La3Ga4PdRu7Pt3 (space group P1) / ML-r²SCAN / K0: 155 GPa
GdZnGaGe2 (space group P3m1) / ML-r²SCAN / K0: 74 GPa
AlNi3Pd (space group P213) / ML-r²SCAN / K0: 191 GPa
RbYPo2 (space group P-1) / ML-r2SCAN+rVV10 / K0: 27 GPa
SrBa4As2 (space group P42/mnm) / ML-r²SCAN / K0: 21 GPa
Co2Si (space group I4/mcm) / ML-r²SCAN / K0: 218 GPa
PdNb2O6 (space group C2/c) / ML-r²SCAN / K0: 126 GPa
Ba2InSnS5 (space group Cmc2_1) / ML-r2SCAN+rVV10 / K0: 43 GPa
H10C8S5N8 (space group P2_1) / ML-r2SCAN+rVV10 / K0: 14 GPa
Nb4Ir5In (space group P4/mmm) / ML-r²SCAN / K0: 254 GPa
LaTiN2 (space group P-62m) / ML-r²SCAN / K0: 166 GPa
Ag2MgGeTe4 (space group I-42m) / ML-r2SCAN+rVV10 / K0: 45 GPa